According to ML-r2SCAN meta-GGA, tetragonal Au2LaTh (P4/mmm) has a product of resistivity and electron mean free path along the least favourable axis of 13.9 ×10⁻¹⁶ Ω m².
At the ML-r2SCAN meta-GGA level, VAlSn4 (P4/mcc) shows a maximum spin moment within an atomic sphere of 1.67 Bohr magnetons.
At the ML-r2SCAN+rVV10 level, Sr2Ru3O10 (100)/Lu2WO6 (101) shows a closest atomic contact across the interface of 2.08 angstrom.
According to ML-r2SCAN meta-GGA, monoclinic Bi4FeY (P21/m) has a ρλ along the most favorable axis of 22.3 ×10⁻¹⁶ Ω m².
According to ML-r2SCAN meta-GGA, orthorhombic Al10La4Mo4Ni4Sc (Pmm2) has an interband ε2 averaged over 800–2500 nm of 38.5.
According to ML-r2SCAN+rVV10 shifted to the HSE06 gap, Gd4OsBr4 (C2/c) has a Δn at 589 nm of 0.65.
According to ML-r2SCAN meta-GGA, tetragonal BeNi4Zn3 (P4/mmm) has an elastic stiffness constant C44 of 123.3 GPa.
According to ML-r2SCAN meta-GGA, tetragonal Au2Ca6Ga3LaNi4 (I-4m2) has an Im ε_inter at ħω = 1.5 eV of 20.2.
At the ML-r2SCAN+rVV10 level, K3As10H10S3O11 (Pca21) shows a hole effective mass along the c axis of 3.9 m₀.
At the ML-r2SCAN meta-GGA level, orthorhombic C16Cr2NiP2Ta15 (Cmmm) shows a lightness (L*) of 76.8.
At the ML-r2SCAN meta-GGA level, monoclinic Cu3Pt4SiZn12 (Cm) shows a net magnetization of 0.000 μ_B/atom.
At the ML-r2SCAN meta-GGA level, monoclinic Ca4RuSb (C2/c) shows a ρλ of 47.2 ×10⁻¹⁶ Ω m².
At the ML-r2SCAN meta-GGA level, monoclinic MgPPd3 (P21/c) shows a minimum unscreened plasma energy over polarizations of 2.62 eV.
At the ML-r2SCAN meta-GGA level, hexagonal Al3Ir2PdSc3 (P-62m) shows a reflectance at 650 nm of 53.8 %.
According to ML-r2SCAN meta-GGA, orthorhombic O4RaTb2 (Pnma) has a valence-band density-of-states effective mass of 5.3 m₀.
According to ML-r2SCAN+rVV10, tetragonal Au5La4Y (I4/m) has an atomization energy per atom of 4.87 eV/atom.
According to ML-r2SCAN meta-GGA, tetragonal Fe4O4Si (P42/n) has a lattice vibrational free energy at 298 K of 32 meV atom⁻¹.
According to ML-r2SCAN+rVV10, amorphous As11Ge16Se73 (remark: a learned potential made the glass) has an average CN of 2.4.
At the ML-r2SCAN meta-GGA level, Ti5Nb4Sn (P63mc) shows an optical dielectric constant (real part, 633 nm) of -3.6.
At the ML-r2SCAN+rVV10 level, the monoclinic BaBiSnZn2(010) surface (P21/m) shows a mean of the two principal surface stresses (tension positive) of 0.61 N/m.
According to ML-r2SCAN meta-GGA, monoclinic BaO8P2V (C2/m) has a cell volume per atom of 13.3 Å3/atom.
At the ML-HSE06 hybrid DFT level, interstitial H in TeO3 (R-3c) (remark: further charges may be stable) shows an Ec − ε(+/0) of 0.05 eV.
At the ML-r2SCAN meta-GGA level, orthorhombic BaBr2·H2O (Pnma) shows a total IR intensity of 2948 km/mol.
According to ML-r2SCAN+rVV10 with HSE06 band edges, MgTiO3 (01-12) on a Na2O (110) substrate has a conduction band lineup (MgTiO3 measured from Na2O) of 0.63 eV.